crystal, symmetry, theory, ΔH_f [eV atom⁻¹]
CoPb3Sc8, "P63mc, No. 186", ML-r2SCAN meta-GGA, -0.45
Ni2GeTe3, P21, ML-r²SCAN+rVV10, -0.18
AlNaO8Ti3, "Cm, No. 8", ML-r²SCAN0, -3.24
BaHfNiS3, "Cmcm, No. 63", ML-r2SCAN meta-GGA, -1.73
La2OPt2Sc2, "I4/mmm, No. 139", ML-r2SCAN meta-GGA, -1.71
CuGa2O8Te, "Cmmm, No. 65", ML-r²SCAN+U, -1.32
AlBeCuTe3, "C2221, No. 20", ML-HSEsol, -0.46
AgBaLiSiTe4, "I-4, No. 82", ML-r2SCAN meta-GGA, -0.85